# Learned estimates of DFT results

With ML-r²SCAN, we obtain for monoclinic Sb5Al2 (C2/c, no. 15) a volume-specific absorption cross-section σ_abs/V of a small sphere in H₂O (400–700 nm) of 10.3 μm²/μm³.